Values estimated by a neural network:

We ran ML-r2SCAN on amorphous Al50Si35Ta15 oxynitride with 8% N (remark: a learned potential made the glass) and found that its formation energy E_f is -2.83 eV/atom.

We ran ML-r2SCAN on amorphous aluminum yttrium titanium silicon oxide (Y/(Al+Y+Ti+Si) = 0.25, Ti/(Al+Y+Ti+Si) = 0.11, Si/(Al+Y+Ti+Si) = 0.07) (remark: a learned potential made the glass) and found that its formation energy E_f is -3.30 eV/atom.

We ran ML-r2SCAN on amorphous Si45Ta44Al11 oxynitride with 37% N (remark: a learned potential made the glass) and found that its formation energy E_f is -2.15 eV/atom.

We ran ML-r2SCAN on amorphous Ti74Si26 oxynitride with 17% N (remark: a learned potential made the glass) and found that its formation energy E_f is -2.55 eV/atom.

We ran ML-r²SCAN+D3 on amorphous Ge33S7Te6Se54 (remark: a learned potential made the glass) and found that its formation energy E_f is -0.16 eV/atom.

When melt-quenched amorphous Si0.81Al0.11Ti0.05Sr0.03Ox is calculated with ML-r2SCAN (remark: a learned potential made the glass), the formation energy E_f is -2.96 eV/atom.

We ran ML-r²SCAN+D3 on amorphous S-Se-Ge (28 at.% Se and 10 at.% Ge, balance S) (remark: a learned potential made the glass) and found that its formation energy E_f is -0.02 eV/atom.

We ran ML-r2SCAN on amorphous SiTaLaON (13.8 at.% Si, 12 at.% Ta, 9.5 at.% La, 50.5 at.% O and 14.2 at.% N) (remark: a learned potential made the glass) and found that its formation energy E_f is -2.71 eV/atom.